Surrogate-model predictions (not first-principles results):

formula & symmetry & functional & predicted smallest valence-to-conduction band separation at the same k-point [eV] \\
\hline
Na2NpGeTe4 & P2/m, monoclinic & ML-r²SCAN+rVV10 & 0.6 \\
TlSrUBr6 & P-31c, trigonal & ML-r²SCAN+U & 2.4 \\
Rb2CeI3 & Immm, orthorhombic & ML-HSE06 hybrid DFT & 1.9 \\
N7H8O2Mo & P-1, triclinic & ML-HSE06 hybrid DFT & 3.1 \\
Bi2GeTiO7 & P212121, orthorhombic & ML-r²SCANh & 3.8 \\
Al2Fe3O6(O2) & I222, orthorhombic & ML-HSE06 hybrid DFT & 1.7 \\
Ag2CuNbO4 & Cmcm, orthorhombic & ML-HSE06 hybrid DFT & 2.3 \\
Ag4CdSi2S7 & Cc & ML-GW (G0W0 from r²SCAN) & 2.8 \\
TiFeHO2F & P2/m, monoclinic & ML-HSE06 hybrid DFT & 2.3 \\
MgAl2GeO6 & P-1, triclinic & ML-r2SCAN meta-GGA & 4.4 \\
TlIF6 & R-3, rhombohedral & ML-r2SCAN meta-GGA & 3.8 \\
Ca3MgTe4 & R-3m, rhombohedral & ML-HSE06 hybrid DFT & 3.1 \\
K3Rb3P2O8 & Fdd2 & ML-HSE06 hybrid DFT & 5.6 \\
Cu2MgSiSeS3 & Cm & ML-HSEsol & 2.8 \\
CaC2O6 & C2/m, monoclinic & ML-r2SCAN meta-GGA & 4.0 \\
C5H2Br2Se3 & P21/m, monoclinic & ML-r²SCAN+rVV10 & 2.1 \\